Machine-learning estimates, not calculations

Within ML-r2SCAN+rVV10, Ca(001) on MoSi2(001) (molybdenum disilicide structure) (remark: this method has passed no lab check, and failed one on pairs that react) is found to have an ideal work of separation of 2.49 J/m^2.

TbAs(100) [Fm-3m] on Ge(111) [Fd-3m] was studied in ML-r2SCAN+rVV10 (remark: this method failed a lab check: work of separation), where its ideal work of separation equals 1.1 J/m^2.

Within ML-r2SCAN+rVV10, Cmcm Fe3Al2Si4(010) on Fm-3m Ca(100) is found to have an ideal work of separation of 2.01 J/m^2.

Within ML-r2SCAN+rVV10, ZnGa2Te4(100) [I-4] on ZnTe(100) [F-43m] is found to have an ideal work of separation of 0.68 J/m^2.